Estimated by a model fitted to DFT

When Pm3̄m ZrIr₃(100) on P6₃/mmc MoSe₂(0001) is calculated with surrogate r2SCAN+rVV10 (remark: this method failed a lab check: work of separation), the ideal work of separation is 1.8 J/m2.
We ran surrogate r2SCAN+rVV10 on Fm3̄m HfO₂(111) on I4₁/amd TbPO₄(100) and found that its ideal work of separation is 1.4 J/m2.
We ran surrogate r2SCAN+rVV10 on Pn3̄m SiC₂N₄(111) on Pnnm InS(010) and found that its ideal work of separation is 0.9 J/m2.
When Im3̄m Nb(110) on R3̄m Cs₂O(101̄4) is calculated with surrogate r2SCAN+rVV10 (remark: this method failed a lab check: work of separation), the ideal work of separation is 1.4 J/m2.
We ran surrogate r2SCAN+rVV10 on Fd3̄m LaNi₂(111) on P6₃mc CdSe(0001)A (remark: this method failed a lab check: work of separation) and found that its ideal work of separation is 1.9 J/m2.
We ran surrogate r2SCAN+rVV10 on orthorhombic perovskite-structured NaTaO₃(010) covered by Ce(001) (remark: this method failed a lab check: a work of adhesion's change between two substrates) and found that its ideal work of separation is 1.1 J/m2.
When P6₃/mmc Mo₂GaC(0001) on P4/mmm FePt(001) is calculated with surrogate r2SCAN+rVV10, the ideal work of separation is 5.5 J/m2.
When R3̄m Y₂C(0001) on F4̄3m InSb(110) is calculated with surrogate r2SCAN+rVV10 (remark: this method failed a lab check: work of separation), the ideal work of separation is 1.9 J/m2.
When Pm3̄m TbZn(110) on P6₃/mmc Ho(0001) is calculated with surrogate r2SCAN+rVV10, the ideal work of separation is 2.4 J/m2.
We ran surrogate r2SCAN+rVV10 on R-3m B(10-11) on P-421m BaSe3(100) and found that its ideal work of separation is 2 J/m2.
When Fm3̄m Co(110) on R3̄m NaInSe₂(101̄4) is calculated with surrogate r2SCAN+rVV10 (remark: this method failed a lab check: work of separation), the ideal work of separation is 1.7 J/m2.
When Fd3̄m LaRh₂(100) on Fm3̄m LiF(100) is calculated with surrogate r2SCAN+rVV10 (remark: this method failed a lab check: work of separation), the ideal work of separation is 0.5 J/m2.
When Pnma SrSnO₃(010) on Pm3̄m BaZrO₃(100) is calculated with surrogate r2SCAN+rVV10, the ideal work of separation is 3 J/m2.
We ran surrogate r2SCAN+rVV10 on I4/mmm NbGa₃(101) on Fm3̄m NdSb(100) and found that its ideal work of separation is 1.5 J/m2.
When Pm3̄m LiTl(110) on F4̄3m CuCl(110) is calculated with surrogate r2SCAN+rVV10 (remark: this method failed a lab check: work of separation), the ideal work of separation is 0.9 J/m2.
When rock salt-structured LiF(110) covered by Os(0001) is calculated with surrogate r2SCAN+rVV10 (remark: this method failed a lab check: a work of adhesion's change between two substrates), the ideal work of separation is 0.7 J/m2.